Estimates, from a fitted model

# ML-estimated band gap [electron volts]; ML-estimated bulk modulus [GPa]; ML-estimated atomic volume [Å³]; ML-estimated highest phonon frequency [cm⁻¹]; ML-estimated total thermal conductivity [W/(m K)]
NiCu2Ge2S6: 1.3 59 18.95 431 1.58
PbLi3F5 (space group P212121): 5.8 46.0 11.59 504 1.48
Sn6Sb6PbO23: 3.4 90 14.19 790 2.21
MgTe0.92S0.08: 3.4 41.1 31.8 301 3.62
KTi1.88Mn0.12BiO6: 3.0 92 12.85 845 1.59
Pb0.99Ba0.01S (space group Cmcm): 0.52 52 26.2 82.3 1.90
AsTl0.2Ag1.55La5.75Se11: 1.7 59 26.0 245 0.66
CsFe(CrO4)2: 1.6 30.2 16.95 960 2.25
CoSrSO: 1.4 69 17.94 595 2.60
CsLi0.57W1.43O6: 3.9 37.5 16.44 1019 1.04
Mn0.42Mg0.58SnO2: 2.0 63 15.50 640 2.50
Al0.1Cd0.9Sb0.45Te0.55: 0.9 43.0 31.9 278 1.29
RbGeAsO5 (space group P21/c): 4.5 64 14.92 991 2.49
MoCu2Se4: 1.3 25.6 23.3 334 3.64
Hg2HfY4Se10: 1.4 60 25.6 250 0.73
AgNa2P: 1.2 31.9 21.9 303 1.54
Bi2CuEu2S6O: 0.9 62 21.8 415 0.98
Cu1.97Zn0.98Ge0.09Si0.93S2.4Se1.6: 2.5 84 19.43 499 1.69
Cs3NaSn3Se8: 2.1 14.5 34.4 268 0.428
GaSe0.42Te0.58: 1.6 33.9 27.3 297 6.6
CuAl0.64Ga0.36Te2: 1.6 52 27.0 314 3.88
AgHg0.93Pb1.07Br5 (space group C2/c): 2.6 20.6 30.0 186 0.258
HfTm2S5: 1.4 92 19.88 380 1.56
Al6GdK3H24 (space group P21/c): 4.7 18.9 13.24 1897 2.98